A fitted model's guesses for possibly hypothetical materials

F48 Hf1 Mg8 Si7 (R-3) by ML-r²SCAN -> formation energy from the elements -3.67 eV per atom
Fe2 Ge3 O12 Pd3 (Ia-3d) by ML-r2SCAN+U (remark: without LO-TO splitting) -> ω_max(Γ) 820 cm-1
RuCa on amorphous SiO2 by ML-r²SCAN (remark: a learned potential made the glass) -> work of adhesion W_ad for rigid separation 2.13 J m-2
Sb1 Se1 Sn2 (R-3m) by ML-r2SCAN+rVV10 -> shear modulus G 26.1 GPa